# Properties predicted by machine learning for known or invented materials

| compound | space group | method | bulk elastic modulus [GPa] |
|---|---|---|---|
| ZrCoFeAs | F-43m | ML-DFT-r2SCAN | 170 |
| AsSnI5 | C2/m, no. 12 | ML-r²SCAN+rVV10 | 14 |